Estimated by a model fitted to DFT

ML-r2SCAN+rVV10 gives a Ge(110) [Fd3̄m]/BiInO₃(100) [Pna2₁] stack a work of interfacial separation of 1.5 J m⁻².
ML-r2SCAN+rVV10 gives a MgI₂(011̄1) [P3̄m1]/GaAs(110) [F4̄3m] stack a work of interfacial separation of 0.3 J m⁻².
ML-r2SCAN+rVV10 gives a CuS₂(110) [Pa3̄]/Y₂C₃(110) [I4̄3d] stack a work of interfacial separation of 3.2 J m⁻².
ML-r2SCAN+rVV10 predicts that the Ca(001)/Si-terminated A15-structured Mo₃Si(110) interface (remark: this method has passed no lab check, and failed one on pairs that react) has a work of separation (WoS) of 2.2 J m⁻².
ML-r2SCAN+rVV10 gives R-3m RbLaS2(10-11) on P-3m1 SnS2(0001) a work of interfacial separation of 0.2 J m⁻².
ML-r2SCAN+rVV10 gives I4/m Nb5Te4(110) on I4/mmm Bi2O2Te(112) (remark: this method failed a lab check: work of separation) a work of interfacial separation of 0.7 J m⁻².
ML-r2SCAN+rVV10 gives R-3 YI3(0001) on C2221 Y3TaO7(110) a work of interfacial separation of 0.3 J m⁻².
ML-r2SCAN+rVV10 predicts that a Ti₃AlN(110) [Pm3̄m]/Ru(0001) [P6₃/mmc] stack has a work of interfacial separation of 5.1 J m⁻².
ML-r2SCAN+rVV10 predicts that P4mm PbTiO3(100) on Pa-3 PtAs2(110) has a work of interfacial separation of 0.8 J m⁻².
ML-r2SCAN+rVV10 predicts that a Nb₅Ge₃(110) [I4/mcm]/Pd₁₆S₇(110) [I4̄3m] stack has a work of interfacial separation of 4 J m⁻².
ML-r2SCAN+rVV10 gives a Co₂MnSi(110) [Fm3̄m]/In₂Ge₂O₇(110) [C2/m] stack (remark: this method failed a lab check: work of separation) a work of interfacial separation of 1.5 J m⁻².
ML-r2SCAN+rVV10 gives the Zn(0001)/X2 oxyorthosilicate-structured Y₂SiO₅(001) interface (remark: this method failed a lab check: a work of adhesion's change between two substrates) a work of separation (WoS) of 0.8 J m⁻².